Ti(0001) on K-ended KMgF3(001) (cubic perovskite structure) was studied in ML-r2SCAN+rVV10 with HSE06 band edges, where its electron barrier equals 2.60 eV.
V(110) on LiTaO3(11−20) (lithium niobate structure) was studied in ML-r2SCAN+rVV10 with HSE06 band edges, where its electron barrier equals 0.94 eV.
Within ML-r2SCAN+rVV10 with HSE06 band edges, ThO2(111) covered by Au(111) is found to have an electron barrier of 3.35 eV.
LaGaO3(120) covered by TiAl(101) was studied in ML-r2SCAN+rVV10 with HSE06 band edges, where its electron barrier equals 1.69 eV.
ZnTiO3(0001) covered by Pt(001) was studied in ML-r2SCAN+rVV10 with HSE06 band edges, where its electron barrier equals 2.58 eV.
Within ML-r2SCAN+rVV10 with HSE06 band edges, LaAlO3(10−10) covered by Sc(0001) is found to have an electron barrier of 1.02 eV.
ZrSiO4(100) covered by Rh(001) was studied in ML-r2SCAN+rVV10 with HSE06 band edges, where its electron barrier equals 2.47 eV.
Within ML-r2SCAN+rVV10 with HSE06 band edges, Pd(001) on Bi2O3(010) (bismite structure) is found to have an electron barrier of 1.64 eV.